Estimates, from a fitted model

# ML-estimated elastic stiffness constant C11 [GPa]; ML-estimated volume per atom [Å^3]; ML-estimated modulus of rigidity [GPa]; ML-estimated highest phonon frequency [cm-1]; ML-estimated point of fusion [K]
cubic SrZrTi [#229] is 69 29.8 17.8 228 1247
germanium monoxide (GeO) is 95 15.04 32.5 571 1023
Si0.32Ge0.68 is 144 21.7 57 432 1209
NiBr is 59 20.6 13.5 262 848
Ti0.29Pt2.71 is 379 14.98 85 205 1903
Ti3Sb6.7Te0.3 is 167 22.3 52 257 1286
Mg7Mo3 is 132 19.09 39.7 325 1246
Mg4ZrSi3 is 152 19.20 55 359 1506
Pt0.47Rh0.53 is 393 14.35 115 204 2057
thulium(III) bromide (TmBr3) is 40.4 33.7 8.9 212 1174
YPd is 126 21.6 30.9 128 1695
Zr0.9V0.1C0.94 is 453 12.96 166 602 3311
Fe0.04Ni0.96 is 256 10.97 84 299 1673
Rb0.08Tl0.92MnF3 is 110 15.70 27.6 391 1033
Mn0.9Sc2.1Si is 163 18.06 56 353 1627
Zn8Te is 100 17.91 29.3 217 897
NiPt3 is 317 14.11 84 213 1765
Rb2Ca2CuCl8 is 35.6 28.0 9.6 333 822
RbYb2 is 14.8 50.4 4.85 114 782
Nd3Co29Si4O10 is 251 11.53 73 550 1566
cubic NiIr7 [#225] is 496 13.86 180 214 2313
CdBr is 30.9 29.2 9.0 184 699
Eu3LaO6 is 199 15.66 54 574 2369
Ce3N4 is 224 15.66 65 641 2009